Throughout this document, values are a machine-learned model's estimates of what the named functional would produce, not calculations or measurements. Some random noise has been added.

We consider a Li_{i}-Ti_{i} pair in zinc-blende gallium antimonide (F-43m), for which the surrogate hybrid DFT (HSE06) association energy (> 0 is attractive) for neutral defects is 0.8 eV.
Question: For a pair made of Cl at the N position and the vanadium interstitial in GaN, what is the E$_{bind}$ for neutral pair from neutral constituents (energy cost of separating the pair) in surrogate hybrid DFT (HSE06)? Answer: about 0.28 eV.
For an As–Br defect pair (As_Cd–Br_Te) in zinc-blende cadmium telluride, the binding energy for neutral pair from neutral constituents (positive if bound) expected from surrogate hybrid DFT (HSE06) is 0.69 eV.
Q: What is the surrogate hybrid DFT (HSE06) binding energy (positive if they attract) (between neutral defects) for a defect pair of Sn substituting for Zn and the B interstitial in cubic zinc selenide? A: 1.81 eV.
Within surrogate hybrid DFT (HSE06), the binding energy (positive if they attract) (between neutral defects) for P on C's site next to interstitial Pd in 3C-SiC (F-43m) comes to 1.09 eV.
Using surrogate hybrid DFT (HSE06), we find that the binding energy of the complex (positive if bound) for neutral pair from neutral constituents for Ga-site Si next to Sb-site C (SiGa–CSb) in GaSb-I is about 0.5 eV.
Note on the titanium interstitial next to a zirconium substitutional on indium in indium phosphide: association energy (energy released on pairing) for neutral pair from neutral constituents with surrogate hybrid DFT (HSE06) is 0.58 eV.
Q: What is the surrogate hybrid DFT (HSE06) E_b (positive if bound) for neutral pair from neutral constituents for Ti_{i}–Cr_{Zr} in HfO4Zr (Pc, no. 7, compositionally ordered alloy)? A: 5.7 eV.
